Estimated by a model fitted to DFT

Formula	Space group	Case	Functional	E_b (energy released on pairing) for (N_O-Re_Hf)³⁻ formed from N_O⁻ + Re_Hf²⁻ [eV]
monoclinic HfO₂	P2₁/c	N_O–Re_Hf complex	ML-estimated HSE06	-0.38